Predictions of a model fitted to DFT for known or invented materials

crystal; functional; remark; ideal work of separation (W_sep) [J/m2]
tetragonal ZnIn₂Se₄ (100)/rhombohedral KErS₂ (101̄4) interface; ML-r²SCAN+rVV10; this method failed a lab check; 0.24
I4/mcm Hf2Ge(112) on Pnma NdGaO3(100); ML-r²SCAN+rVV10; this method failed a lab check; 2.83
Cmcm NiB(010) on Pm-3m BaSnO3(100); ML-r²SCAN+rVV10; this method failed a lab check; 1.62
tetragonal SrCu₂O₂ (100)/tetragonal CoPt (001) interface; ML-r²SCAN+rVV10; this method failed a lab check; 2.22
rhombohedral MgPdF₆ (0001)/hexagonal ZnO (0001)B interface, fit 2; ML-r²SCAN+rVV10; this method failed a lab check; 1.40
cubic Pt (111)/hexagonal PbI₂ (0001) [4H polytype] interface; ML-r²SCAN+rVV10; this method failed a lab check; 0.61
hexagonal Hf (0001)/orthorhombic W₂C (101) interface; ML-r²SCAN+rVV10; this method failed a lab check; 5.21
hexagonal BN (0001)/cubic Pt (100) interface, fit 2; ML-r²SCAN+rVV10; this method failed a lab check; 0.55
trigonal Cs₂PtC₂ (101̄0)/orthorhombic Ca₂SnO₄ (010) interface; ML-r²SCAN+rVV10; this method failed a lab check; 0.62
cubic Pt (100)/orthorhombic YFeO₃ (100) interface; ML-r²SCAN+rVV10; this method failed a lab check; 1.84
Fm-3m Yb(110) on P21/c As2Se3(010); ML-r²SCAN+rVV10; this method failed a lab check; 2.93
tetragonal NbAs (001)/tetragonal TlAlF₄ (001) interface; ML-r²SCAN+rVV10; this method failed a lab check; 0.75
cubic MgAg (110)/monoclinic Gd₃BiO₃ (201̄) interface, fit 2; ML-r²SCAN+rVV10; this method failed a lab check; 1.19
hexagonal Pd₂Si (0001)/cubic GaSb (110) interface; ML-r²SCAN+rVV10; this method failed a lab check; 1.59
tetragonal Sn (100)/cubic PbSe (111) interface; ML-r²SCAN+rVV10; this method failed a lab check; 0.44
rhombohedral CuGaO₂ (011̄2)/tetragonal MgF₂ (100) interface; ML-r²SCAN+rVV10; this method failed a lab check; 0.93